Task: estimate the ML-HSE06+SOC result for the GaSb–Al0.125Ga0.875As0.3125Sb0.6875 heterointerface grown on InP(001) (remark: this method failed a lab check).
Answer: conduction band lineup (Al0.125Ga0.875As0.3125Sb0.6875 measured from GaSb) -0.19 eV

Q: What does ML-DFT (r2SCAN) give for orthorhombic GaRh5Mn6 (No. 65)?
A: The estimated band gap is 0.00 eV.

Q: What does ML-DFT (r2SCAN) give for monoclinic CsAlAsO4F (No. 15) (for T = 300 K)?
A: The isotope-pure lattice thermal conductivity (LTC) is 2.43 W/mK.

Q: What does ML-DFT (r2SCAN) give for crystalline ReRuN2 on amorphous ZrO2 with 4.5 O/nm² between them (remark: a learned potential made the glass)?
A: The unrelaxed work of adhesion is 3.35 J/m^2.

Task: estimate the ML-r²SCAN+rVV10 with HSE06 band edges result for I-42m Cu2CdGeSe4(001) on F-43m BeSe(100).
Answer: valence band lineup (Cu2CdGeSe4 measured from BeSe) -0.24 eV

Q: What does ML-DFT (r2SCAN) give for Ca3YGa4Ni9 (Pmm2)?
A: The resistivity ρ at 300 K is 24.3 μΩ cm.

Task: estimate the ML-DFT (r2SCAN) result for a (0001)-oriented trigonal Mo6Ta2Ti surface (No. 162).
Answer: vacuum work function 3.80 eV

Q: What does ML-DFT (r2SCAN) give for ThSi6O12 (P1) (temperature: 300)?
A: The κL (avg., isotopically pure, 300 K, r2SCAN-BTE) is 3.3 W/mK.